Surrogate-model predictions

compound  system  method  result
4H-SiC  interstitially diffusing N in charge state +2  surrogate r2SCAN  migration enthalpy 2.25 eV
zinc-blende CdTe  interstitial Cl, q = +3  ML-predicted HSE06  migration energy 1.03 eV